Output of a DFT surrogate for possibly hypothetical materials (not calculations).

Within ML-DFT-r2SCAN, RbBa2Mg3Sc2F17 (space group R3c, #161) (remark: without LO-TO splitting) is found to have an ω_max(Γ) of 582 cm⁻¹.
Within ML-r²SCAN+rVV10, the (3-2-11) surface of Sr6Mg13Sb13 (space group P-3, #147) is found to have an E_vac − EF of 3.65 eV.
amorphous (Ta2O5)0.613(TiO2)0.29(ZnO)0.097 was studied in ML-DFT-r2SCAN (remark: a learned potential made the glass), where its zero-frequency dielectric constant equals 20.5.
Within ML-r²SCAN+rVV10 on a learned potential's paths, calcium vacancy diffusion in CaMn4Se5 (space group Immm, #71) (ion charge: 2, path: the easiest) is found to have a migration barrier Em of 1.12 eV.
CaBi2 on AlSb(110) was studied in ML-DFT-r2SCAN, where its specific interfacial energy equals -0.02 J/m².
Within ML-DFT-r2SCAN, Bi4Ti3O12 (space group I-43d, #220) is found to have an average linear thermal expansion coefficient at room temperature of 6.7 ppm/°C.
Within ML-r²SCAN with HSE06 band edges, C_O in Ba3PtAl10O20 (space group C2/m, #12) (remark: further charges may be stable) is found to have a (+/0) level relative to the valence band maximum of 1.72 eV.
Na2PbCdI6 (space group Pc, #7) was studied in ML-DFT-r2SCAN, where its bulk modulus B equals 13.0 GPa.
Within ML-DFT-r2SCAN, SrAl2Po4 (space group P2_1/m, #11) is found to have a mean κ_lat at room temperature with no phonon–isotope scattering (r2SCAN phonon BTE) of 0.89 W/mK.
Interstitial H in Y3BiO6 (space group Cmc21) (in the growth that favours it most) was studied in ML-r²SCAN with HSE06 band edges (remark: further charges may be stable), where its midgap formation energy equals 0.73 eV.
ZrRuSi on GaN(000-1) was studied in ML-DFT-r2SCAN, where its specific interfacial energy equals 0.31 J/m².
Within ML-G0W0 with spin-orbit coupling, HoTa3O9 (space group P2_1/m, #11) (remark: 4f levels left out) is found to have a predicted electronic band gap of 5.24 eV.
Within ML-r²SCAN with HSE06 band edges, Pt5Ga3/α-Ga2O3(0001) (remark: this method failed a lab check) is found to have a ΦBn of 1.23 eV.
Mg_Zn in Zn3BeS4 (space group I-42m, #121) (optimal growth conditions for forming the defect) was studied in ML-r²SCAN with HSE06 band edges (remark: further charges may be stable), where its midgap formation energy equals 0.16 eV.
Within ML-DFT-HSE06, AgZn2F5 (space group C2/m, #12) is found to have a predicted electronic band gap of 3.67 eV.
amorphous (Al2O3)0.695(HfO2)0.237(MgO)0.068 was studied in ML-DFT-r2SCAN (remark: a learned potential made the glass), where its zero-frequency dielectric constant equals 10.1.
Within ML-r²SCANh, Rb2LaErSn2O6 (space group P-3) is found to have an ε_inf of 3.78.
Within ML-DFT-r2SCAN, crystalline RuN on amorphous HfO2 with 2 O/nm² between them (remark: a learned potential made the glass; this method failed a lab check) is found to have a gate electrode EWF of 4.86 eV.
Ca8Rh2Ir (space group Cm) was studied in ML-DFT-r2SCAN, where its formation enthalpy equals -0.26 eV atom⁻¹.
Ca5Sm3Mg5IrRu2 (space group Pmma, #51) was studied in ML-DFT-r2SCAN, where its intrinsic resistivity at 300 K equals 56 uOhm cm.
The (010) surface of Ca3LaNbIrO9 (space group C2/c, #15) (from the bulk band edges) was studied in ML-DFT-HSE06, where its ionization energy equals 4.87 eV.
ScMg6Ag (space group P-6m2, #187) was studied in ML-DFT-r2SCAN, where its ωp equals 4.06 eV.
H_i in Al2Ge2O7 (space group C2/c, #15) was studied in an ML model of the study of a defect (r²SCAN, against HSE06's band edges) (remark: further charges may be stable), where its defect formation energy for a midgap Fermi level, minimized over the allowed atomic chemical potentials equals 0.42 eV.
Within ML-DFT-r2SCAN, the (021) surface of CaRhSn2 (space group Cmcm, #63) is found to have an E_surf of 0.85 J/m².